Calculated results with some random noise added

When a nearest-neighbor pair of a H interstitial and C substituting for O in polar orthorhombic HfO2 in Pca21 is calculated with approximate HSE06, the transition level above valence band (+1/-1) is 2.8 eV.